Estimated by a model fitted to DFT

Formula	Method	Remark	W_sep [J m-2]
CuPd(110) on Ta-terminated ε-Fe2N-type Ta2N(0001)	ML-r2SCAN+rVV10	this method has passed no lab check, and failed one on pairs that react	5.05
P63/mmc CuScO2(11-20) on Fm-3m RbF(100)	ML-r2SCAN+rVV10	-	0.96
Pd(111) (Fm-3m)/Sb2Te2Se(0001) (R-3m)	ML-r2SCAN+rVV10	this method failed a lab check: work of separation	1.57
AgBr(100) (Fm-3m)/PbClF(001) (P4/nmm)	ML-r2SCAN+rVV10	-	0.56
Pr2O2Se(01-11) (P-3m1)/SrTiN2(001) (P4/nmm)	ML-r2SCAN+rVV10	-	0.87
PtSn2(110) (Fm-3m)/DyH2(110) (Fm-3m)	ML-r2SCAN+rVV10	-	1.44
Pm-3m ZrRh3(100) on Im-3m Nb(110)	ML-r2SCAN+rVV10	-	5.73
Pm-3m HoTl(110) on Pm-3m LuPd(110)	ML-r2SCAN+rVV10	-	2.11
TaO2(100) (P42/mnm)/TiSi2(001) (Fddd)	ML-r2SCAN+rVV10	-	1.83
Pm-3m YPt3(110) on I4/mmm La2O2Te(101)	ML-r2SCAN+rVV10	this method failed a lab check: work of separation	1.48
In(110) (I4/mmm)/NiTe2(0001) (P-3m1)	ML-r2SCAN+rVV10	-	0.73
Ti2GaC(0001) (P63/mmc)/Zr5Si3(0001) (P63/mcm)	ML-r2SCAN+rVV10	-	4.1
GeSe(001) (Pnma)/CaCd2P2(0001) (P-3m1)	ML-r2SCAN+rVV10	-	0.43
Sc2O2S(0001) (P63/mmc)/ZnTe(110) (F-43m)	ML-r2SCAN+rVV10	-	0.22
NdPdBi(100) (F-43m)/MgWO4(010) (P2/c)	ML-r2SCAN+rVV10	-	0.99
CuAu(001) (P4/mmm)/SmSF(001) (P4/nmm)	ML-r2SCAN+rVV10	this method failed a lab check: work of separation	1.56
SbI3(10-11) (R-3)/MgSc2S4(100) (Fd-3m)	ML-r2SCAN+rVV10	-	0.65
CoAsS(010) (Pca21)/BiOCl(001) (P4/nmm)	ML-r2SCAN+rVV10	-	0.64
NiGe(101) (Pnma)/Ti(0001) (P63/mmc)	ML-r2SCAN+rVV10	-	4.26
Co(110) (Fm-3m)/Pt5Se4(001) (P21/c)	ML-r2SCAN+rVV10	-	2.23
Ni3B(011) (Pnma)/ZnS(100) (F-43m)	ML-r2SCAN+rVV10	this method failed a lab check: work of separation	2.19
WC(10-10) (P-6m2)/SrAg5(0001) (P6/mmm)	ML-r2SCAN+rVV10	-	2.64
TmMg(110) (Pm-3m)/AcH2(110) (Fm-3m)	ML-r2SCAN+rVV10	-	1.56
Ta(110) (Im-3m)/RbLuS2(10-14) (R-3m)	ML-r2SCAN+rVV10	this method failed a lab check: work of separation	1.2
RuO2(110) (P42/mnm)/TmIn3(100) (Pm-3m)	ML-r2SCAN+rVV10	-	3.5
Pd(111) on Mo-terminated cubic perovskite-type SrMoO3(001)	ML-r2SCAN+rVV10	this method has passed no lab check, and failed one on pairs that react	2.34
P63/mmc Ti3Al(0001) on P63/mmc Ti(10-10)	ML-r2SCAN+rVV10	-	4.2
Ti2InN(0001) (P63/mmc)/MnPd(110) (P4/mmm)	ML-r2SCAN+rVV10	-	4.1
TaRu(110) (P4/mmm)/AlN(10-10) (P63mc)	ML-r2SCAN+rVV10	this method failed a lab check: work of separation	2.81
Fe3Al2Si4(001) (Cmcm)/LiCl(100) (Fm-3m)	ML-r2SCAN+rVV10	this method failed a lab check: work of separation	0.53
LaCd(100) (Pm-3m)/Sn(110) (I41/amd)	ML-r2SCAN+rVV10	-	2.22
Pnma NiSi(011) on P-31m Li2ZrF6(10-11)	ML-r2SCAN+rVV10	this method failed a lab check: work of separation	0.34